These calculated values have been blurred a little, so none is exact

| Formula | Symmetry | System | Theory | Binding energy with the Fermi level at mid-gap [eV] |
|---|---|---|---|---|
| monoclinic HfO2 | P21/c | Ta_Hf-Zr_Hf complex | approximate HSE06 | -0.51 |